Learned estimates of DFT results for possibly hypothetical materials (not simulated directly):

compound & functional & remark & E$_{v}$(film) - E$_{v}$(substrate) [eV] \\
\hline
Fm-3m Mg2Si(110) on P-3m1 Pr2O2S(0001) & ML-r²SCAN+rVV10 with HSE06 band edges & 4f levels left out & 2.85 \\
F-43m BeS(110) on P-4m2 CdZnTe2(001) [zincblende (100)] & ML-r²SCAN+rVV10 with HSE06 band edges & - & -2.27 \\
lanthanum copper oxysulfide (102)/ErNiSb(110) interface & ML-r²SCAN+rVV10 with HSE06 band edges & 4f levels left out & -1.36 \\
calcium bromide (100)/lithium cyanamide (101) interface & ML-r²SCAN+rVV10 with HSE06 band edges & - & -1.71 \\
potassium telluride (110)/LaCuO$_{2}$(01$\bar{1}$2) interface & ML-r²SCAN+rVV10 with HSE06 band edges & - & 0.60 \\
thallium antimony telluride (0001)/calcium oxide (100) interface & ML-r²SCAN+rVV10 with HSE06 band edges & - & 1.88 \\
lithium fluoride (100)/Sr$_{2}$ZnN$_{2}$(001) interface & ML-r²SCAN+rVV10 with HSE06 band edges & - & -6.14 \\
P21/m ZrS3(001) on P-3m1 CaZn2As2(0001) & ML-r²SCAN+rVV10 with HSE06 band edges & - & -1.84 \\
BaAu$_{2}$P$_{4}$(111)/rhombohedral germanium telluride (11$\bar{2}$0) interface & ML-r²SCAN+rVV10 with HSE06 band edges & - & -0.31 \\
sodium hydride (100)/InGaP$_{2}$(100) [zincblende (110)] interface & ML-r²SCAN+rVV10 with HSE06 band edges & - & -1.90 \\
beryllium oxide (10$\bar{1}$0)/zinc telluride (110) interface & ML-r²SCAN+rVV10 with HSE06 band edges & - & -3.26 \\
cubic zirconia(110)/rhombohedral lanthanum aluminate (0001) interface & ML-r²SCAN+rVV10 with HSE06 band edges & - & 0.81 \\